Output of a DFT surrogate (not first-principles results).

ML-r2SCAN run on HfTlBiAu (P-6m2) finished: absorptive part of the interband relative permittivity at 0.75 eV = 41
ML-r2SCAN run on TiTa5Mo6 (Immm) finished: position of the reflectivity dip = 489 nm
ML-r²SCAN shifted to the HSE06 gap run on SrBiVO5 (Pbca) finished: Δn(589 nm) = 0.05
ML-r2SCAN run on W2Ni5Ir2 (P-1), (10-1) surface finished: directionally averaged tensile surface stress = 3.3 N/m